A machine-learned model estimated all of the following values to approximate the stated functional; they are not calculations or measurements. Some random noise has been added.

With the ML-predicted HSE06 functional, the neutral binding energy (referenced to the two isolated neutral defects, positive if pairing is favoured) for a defect pair in SiGe (F-43m) with the Be_Ge substitutional defect next to one Sn atom in place of a host Ge atom works out to 0.25 eV.
The ML-predicted HSE06 result for the pair dissociation energy (energy needed to split the neutral pair into isolated neutral defects) of Nb at a site normally held by Si with substitutional Ru on the Si site as its nearest neighbour in silicon is about 2.1 eV.
The table lists the ML-predicted HSE06 pairing energy (isolated neutral defects minus neutral pair, positive if bound) for a defect pair in SiGe with the Ru interstitial next to Au at a site normally held by Ge as about 1.49 eV.
Estimated full dissociation energy (cost of separating the cluster into a vacancy and individual dopants, all neutral) for a vacant site bordered by three Mg and one As in substitutional positions in silicon (ML-predicted HSE06): about 6.52 eV.
The ML-predicted HSE06 functional places the pair binding energy for a pair of adjacent defects in Si comprising Na on a host lattice site and the Na_i defect (remark: all defects neutral) at 2.2 eV.
For the first-neighbour pair formed by a single Ca atom replacing Si and Pt at a site normally held by Si in SiGe, ordered as zinc blende (the real alloy is random), the neutral binding energy (referenced to the two isolated neutral defects, positive if pairing is favoured) expected from ML-predicted HSE06 is about 1.0 eV.
In the ML-predicted HSE06 description of the Ga-on-Ge substitution next to one O atom in place of a host Si atom in SiGe, ordered as zinc blende (the real alloy is random) (remark: all defects neutral), the defect-pair binding energy is 1.5 eV.
ML-predicted HSE06 predicts the defect-defect binding energy for the Co-on-Si substitution and Sn on the Si sublattice side by side in silicon (remark: all defects neutral) to be 0.2 eV.
Question: For Cr at an interstitial site trapped by a cluster of three Be substituted next to a vacancy in germanium, what is the attachment energy (one extra neutral interstitial joining a neutral cluster, positive if bound) in ML-predicted HSE06? Answer: about 2.1 eV.
Within the ML-predicted HSE06 approximation, the defect binding energy (pair and separate parts all uncharged, positive means bound) for the nearest-neighbour pair of a single Y atom replacing Si and a single Ni interstitial in SiGe (F-43m) takes the value 1.73 eV.
Using ML-predicted HSE06, we find that the binding energy (separated minus paired, all defects neutral) for a single Se atom replacing Ge and the Ta_Ge substitutional defect side by side in germanium is 1.2 eV.
In ML-predicted HSE06, the neutral binding energy (referenced to the two isolated neutral defects, positive if pairing is favoured) associated with silicon with one Zr atom in an interstitial position sitting right next to one Sn atom in place of a host Si atom is 0.5 eV.
Estimated pair binding energy for an interstitial Mn atom directly beside Pt substituting for Ge in Ge (remark: all defects neutral) (ML-predicted HSE06): 1.7 eV.
Within the ML-predicted HSE06 approximation, the neutral binding energy (referenced to the two isolated neutral defects, positive if pairing is favoured) for substitutional Ag as a nearest neighbour of one N atom in an interstitial position in Si (Fd-3m) takes the value 1.2 eV.
ML-predicted HSE06 | Au substituting for Ge and one Sc atom in an interstitial position side by side in SiGe, ordered as zinc blende (the real alloy is random) | pair stabilization energy (energy saved by combining two neutral defects into a neutral complex) | 2.60 eV
What does ML-predicted HSE06 give for the neutral-pair binding energy of the nearest-neighbour configuration of the Li-on-Si substitution and Ni at a site normally held by Ge in SiGe, ordered as zinc blende (the real alloy is random)? 1.20 eV.
